{"formula": "interface between largely disordered MnMo and a-ZrO2, with 2 O/nm² at the interface", "xc": "ML-r2SCAN meta-GGA", "remark": "a learned potential made the glass; this method failed a lab check", "WF_eff [eV]": 4.07}
{"formula": "Zn0.5625Cd0.4375S0.75Te0.25/Sn0.09375Si0.90625 heterostructure, (110) orientation, at the in-plane lattice constant of Si0.75Ge0.25", "xc": "ML-HSE06 + SOC", "remark": "this method failed a lab check", "valence band offset of Zn0.5625Cd0.4375S0.75Te0.25 with respect to Si0.90625Sn0.09375 [eV]": -0.67}
{"formula": "HfOs/Ge(110) Schottky junction", "xc": "ML-r2SCAN meta-GGA", "interfacial energy [J/m^2]": 0.99}
{"formula": "interface between Ti3Ir and a-ZrO2, with 2 O/nm² at the interface", "xc": "ML-r2SCAN meta-GGA", "remark": "a learned potential made the glass", "unrelaxed interfacial separation energy per unit area [J/m^2]": 4.40}
{"formula": "CsCaInS3", "sg": "Cmcm", "xc": "ML-r2SCAN meta-GGA", "mh* [m0]": 1.62}
{"formula": "Si24.9Y10.2O65 glass", "xc": "ML-r2SCAN meta-GGA", "remark": "a learned potential made the glass", "formation energy [eV per atom]": -3.16}
{"formula": "arsenic-tellurium-selenium glass (10 at.% As, 45 at.% Te and 45 at.% Se)", "xc": "ML-r²SCAN+rVV10", "remark": "a learned potential made the glass", "formation energy [eV per atom]": 0.08}
{"formula": "Sc3Ta12Ti9V8", "sg": "Fm-3m", "xc": "ML-r2SCAN meta-GGA", "heat of formation [eV per atom]": 0.06}
{"formula": "potassium indium phosphide (K3InP2)", "sg": "Ibam", "xc": "ML-r2SCAN meta-GGA", "average lattice thermal conductivity κL at 300 K without isotope scattering (Boltzmann transport equation, r2SCAN) [W m⁻¹ K⁻¹]": 1.01}
{"formula": "SrNi3Pt2Au2", "sg": "Amm2", "xc": "ML-r2SCAN meta-GGA", "heat of formation [eV per atom]": -0.27}
{"formula": "β-Al1.25In0.25Ga0.5O3/β-Al0.25Ga1.75O3 on β-AlIn0.25Ga0.75O3(−201)", "xc": "an ML model of a dielectric-dependent hybrid + SOC", "remark": "this method failed a lab check", "conduction band offset of β-Al0.25Ga1.75O3 with respect to β-Al1.25In0.25Ga0.5O3 [eV]": -0.60}
{"formula": "K6(O2)Br4", "sg": "R-3c", "xc": "ML-r2SCAN meta-GGA", "heat of formation [eV per atom]": -1.68}
{"formula": "silicon-oxygen-hydrogen glass (62 at.% Si, 7 at.% O and 31 at.% H, 2.113 g/cc)", "xc": "ML-r²SCAN+rVV10", "remark": "a learned potential made the glass", "formation energy [eV per atom]": -0.10}
{"formula": "K8Rb16TlFe7F48", "sg": "P-1", "xc": "ML-HSE06 hybrid DFT", "estimated VBM–CBM gap [eV]": 4.26}
{"formula": "In16.5Al7W6.3Si5.3O64.9 glass", "xc": "ML-r²SCAN+rVV10", "remark": "a learned potential made the glass", "formation energy [eV per atom]": -2.34}
{"formula": "monolayer Bi2Te3 supported on AuIn2(111)", "xc": "ML-r²SCAN+rVV10", "unrelaxed separation energy per unit area [J/m^2]": 0.49}